A fitted model's guesses for real and hypothetical materials

BaLu2Te4 (barium lutetium telluride) (No. 62) / ML-r²SCAN+rVV10 / estimated band-gap energy (incl. SOC): 0.80 eV
NdSe (100) on a rhombohedral Ga2O3 (0001) substrate / ML-r²SCAN+rVV10 / dipole potential step across the interface: -0.94 eV
Ta4SnC2 (tantalum tin carbide) (No. 63) / ML-DFT (r2SCAN) / optical reflectivity R at 650 nm: 55.3 %
Pt-Cu-Au compound PtCu2Au (No. 47) / ML-DFT (r2SCAN) / calculated density: 15.5 g cm⁻³
BaSbAsO6 (No. 149) / ML-r²SCAN shifted to the HSE06 gap / RI at 589 nm (polarization ⊥ c): 1.82
Ta2Ag3Zn2 (Cmmm) / ML-DFT (r2SCAN) / stiffness matrix element C44: 53.2 GPa
SrMg2AlIn22Au4 (No. 166) / ML-DFT (r2SCAN) / daylight transmission at 10 nm thickness: 15.2 %
Y-Cu-Zn compound Y2Cu2Zn (No. 127) / ML-DFT (r2SCAN) / imaginary part of the interband dielectric function at 1 eV: 33.5